YBi2GaO6 in R3 / ML-r²SCAN / max. coupling kt² 40.6 %
Li6MoN4 in P42/nmc, at 300 K / ML-r²SCAN / 100 × τ_4ph⁻¹/τ_total⁻¹ for heat-carrying modes 3.6